Within ML-r²SCAN, tetragonal MgMo$_{2}$O$_{7}$ (P$\bar{4}$2$_{1}$m, #113) is found to have a bulk modulus B of 31 GPa.